{"formula": "Ra3ScZr2O9", "sg": "P-3m1, #164", "xc": "ML-r²SCAN", "remark": "probably metallic, and in good metals electrons carry most of the heat", "theoretical minimum κL [W/(m K)]": 1.13}
{"formula": "YHfB4", "sg": "P6/mmm", "xc": "ML-r²SCAN", "remark": "probably metallic, and in good metals electrons carry most of the heat", "theoretical minimum κL [W/(m K)]": 2.08}
{"formula": "CuAl2Te3S", "sg": "P1, #1", "xc": "ML-r²SCAN", "remark": "probably metallic, and in good metals electrons carry most of the heat", "theoretical minimum κL [W/(m K)]": 0.430}
{"formula": "Ta3W2B12", "sg": "R-3m, #166", "xc": "ML-r²SCAN", "remark": "probably metallic, and in good metals electrons carry most of the heat", "theoretical minimum κL [W/(m K)]": 2.08}
{"formula": "Ta3Cr3N", "sg": "Fd-3m, #227", "xc": "ML-r²SCAN", "remark": "probably metallic, and in good metals electrons carry most of the heat", "theoretical minimum κL [W/(m K)]": 1.23}
{"formula": "Sr2ZnSbN", "sg": "Cmc21, #36", "xc": "ML-r2SCAN+rVV10", "theoretical minimum κL [W/(m K)]": 0.623}
{"formula": "La4TbSn3Bi7Rh", "sg": "Pmm2", "xc": "ML-r2SCAN+rVV10", "remark": "probably metallic, and in good metals electrons carry most of the heat", "theoretical minimum κL [W/(m K)]": 0.393}
{"formula": "Hf6Se16Si7", "sg": "Fm-3m, #225", "xc": "ML-r²SCAN", "remark": "probably metallic, and in good metals electrons carry most of the heat", "theoretical minimum κL [W/(m K)]": 0.562}
{"formula": "ZrPd5Al", "sg": "P4/mmm, #123", "xc": "ML-r²SCAN", "remark": "probably metallic, and in good metals electrons carry most of the heat", "theoretical minimum κL [W/(m K)]": 0.92}
{"formula": "ordered Ti1.5Zr0.5Zn", "sg": "P4/mmm, #123", "xc": "ML-r²SCAN", "remark": "probably metallic, and in good metals electrons carry most of the heat", "theoretical minimum κL [W/(m K)]": 0.96}
{"formula": "Y3Rh2AuZn3", "sg": "P-62m, #189", "xc": "ML-r²SCAN", "remark": "probably metallic, and in good metals electrons carry most of the heat", "theoretical minimum κL [W/(m K)]": 0.643}
{"formula": "ThRh3B", "sg": "Pm-3m, #221", "xc": "ML-r²SCAN", "remark": "probably metallic, and in good metals electrons carry most of the heat", "theoretical minimum κL [W/(m K)]": 0.90}
{"formula": "NiPd2Ge3", "sg": "P21/c, #14", "xc": "ML-r²SCAN", "remark": "probably metallic, and in good metals electrons carry most of the heat", "theoretical minimum κL [W/(m K)]": 0.89}
{"formula": "Mg4PdSn2", "sg": "Cmmm, #65", "xc": "ML-r²SCAN", "remark": "probably metallic, and in good metals electrons carry most of the heat", "theoretical minimum κL [W/(m K)]": 0.632}
{"formula": "Co2MgSiSe4", "sg": "P-1, #2", "xc": "ML-r²SCAN", "theoretical minimum κL [W/(m K)]": 0.659}
{"formula": "TaTiGaC", "sg": "Cm, #8", "xc": "ML-r²SCAN", "remark": "probably metallic, and in good metals electrons carry most of the heat", "theoretical minimum κL [W/(m K)]": 1.27}
{"formula": "La2Y3Ni2", "sg": "C2/m, #12", "xc": "ML-r²SCAN", "remark": "probably metallic, and in good metals electrons carry most of the heat", "theoretical minimum κL [W/(m K)]": 0.442}
{"formula": "LuMgV", "sg": "P-62m, #189", "xc": "ML-r²SCAN", "remark": "probably metallic, and in good metals electrons carry most of the heat", "theoretical minimum κL [W/(m K)]": 0.595}
{"formula": "ScYPTe", "sg": "R3m, #160", "xc": "ML-r²SCAN", "remark": "probably metallic, and in good metals electrons carry most of the heat", "theoretical minimum κL [W/(m K)]": 0.798}
{"formula": "Ba2Ca4Ga2Sn4SeS10", "sg": "P-1, #2", "xc": "ML-r2SCAN+rVV10", "theoretical minimum κL [W/(m K)]": 0.565}
{"formula": "GaMn3Pd4", "sg": "Fmmm, #69", "xc": "ML-r²SCAN", "remark": "probably metallic, and in good metals electrons carry most of the heat", "theoretical minimum κL [W/(m K)]": 0.90}
{"formula": "TiV2Cr", "sg": "F-43m, #216", "xc": "ML-r²SCAN", "remark": "probably metallic, and in good metals electrons carry most of the heat", "theoretical minimum κL [W/(m K)]": 1.01}
{"formula": "Cu4AuGa2", "sg": "Immm, #71", "xc": "ML-r²SCAN", "remark": "probably metallic, and in good metals electrons carry most of the heat", "theoretical minimum κL [W/(m K)]": 0.809}
{"formula": "Nb3Cr2Mn7", "sg": "R-3m, #166", "xc": "ML-r²SCAN", "remark": "probably metallic, and in good metals electrons carry most of the heat", "theoretical minimum κL [W/(m K)]": 1.15}
{"formula": "V13Ga3", "sg": "Amm2", "xc": "ML-r²SCAN", "remark": "probably metallic, and in good metals electrons carry most of the heat", "theoretical minimum κL [W/(m K)]": 1.22}
{"formula": "Pd2Al3Ga2", "sg": "C2/m", "xc": "ML-r²SCAN", "remark": "probably metallic, and in good metals electrons carry most of the heat", "theoretical minimum κL [W/(m K)]": 0.96}
{"formula": "Mo3RhB4", "sg": "Pmmm", "xc": "ML-r²SCAN", "remark": "probably metallic, and in good metals electrons carry most of the heat", "theoretical minimum κL [W/(m K)]": 1.98}
{"formula": "Ba8Sr22Pd7Pt", "sg": "Pmn21", "xc": "ML-r²SCAN", "remark": "probably metallic, and in good metals electrons carry most of the heat", "theoretical minimum κL [W/(m K)]": 0.245}
{"formula": "Y3Ta2Nb3FeNiW2", "sg": "C2/m, #12", "xc": "ML-r²SCAN", "remark": "probably metallic, and in good metals electrons carry most of the heat", "theoretical minimum κL [W/(m K)]": 0.692}
{"formula": "Y2N", "sg": "P63mc, #186", "xc": "ML-r²SCAN", "remark": "probably metallic, and in good metals electrons carry most of the heat", "theoretical minimum κL [W/(m K)]": 0.768}
{"formula": "Ti5MnGa6", "sg": "Immm", "xc": "ML-r²SCAN", "remark": "probably metallic, and in good metals electrons carry most of the heat", "theoretical minimum κL [W/(m K)]": 1.13}
{"formula": "Hg4TeSeS2", "sg": "I-42m, #121", "xc": "ML-r2SCAN+rVV10", "remark": "probably metallic, and in good metals electrons carry most of the heat", "theoretical minimum κL [W/(m K)]": 0.330}